Estimated by a model fitted to DFT

Formula; System; Functional; Result
Si-I; tellurium on the silicon site next to a Li_i interstitial; ML-HSE06; binding energy evaluated at mid-gap -0.17 eV
α-Al2O3; nearest-neighbor pair of a Li interstitial and S in place of one O atom; estimated HSE06; charge-neutral pair binding energy 0.31 eV